Estimates from a network trained on simulations for known or invented materials (not simulated directly).

formula; symmetry; theory; estimated electronic band gap E_g with SOC included [eV]
Pb2GeO6; #58; ML-r2SCAN; 0.2
Mg3Th2PtO12; #15; ML-HSE06; 3.3
CaSbCuS3; #11; ML-HSE06; 1.5
LaTiF7; P21/c; ML-HSE06; 6.7